Machine-learning estimates, not calculations

compound, space group, system, functional, result
zinc-blende GaP, -, Ga_i defect with an interstitial Fe atom as its nearest neighbour, ML-estimated HSE06, pair binding energy for a Fermi level at the conduction band's bottom 0.67 eV
HfO2, Pca21, complex of the Ta-on-Hf substitution and one In atom in place of a host Hf atom at nearest-neighbour separation, ML-estimated HSE06, binding energy associated with In_Hf(+1) + Ta_Hf(+1) → In_Hf–Ta_Hf(+2) -0.01 eV